- HfMo$_2$ (110) deposited on hexagonal CdS (11-20): ML-r2SCAN+rVV10 with HSE06 band edges (remark: this method failed a lab check) electron injection barrier 0.03 eV